Machine-learning estimates for known or invented materials (not calculations):

According to ML-HSE06, Ca2BaFeSi4O12 (space group C2) has an electronic permittivity of 2.90. At the ML-r2SCAN level, LiBaP₃O₉·3H₂O (space group No. 2) shows an electronic permittivity by r2SCAN of 2.38. At the ML-HSE06 level, the yttrium palladium aluminum sulfide Y₃PdAlS₇ (space group No. 173) shows an electronic permittivity of 6.80. According to ML-r2SCAN, Bi₅La₃Se₈I₄Cl₄ (space group No. 25) has an electronic permittivity by r2SCAN of 7.58.